Sr5ZrSc4P14 (#2) was studied in ML-r2SCAN meta-GGA, where its elastic stiffness constant C13 equals 38 GPa.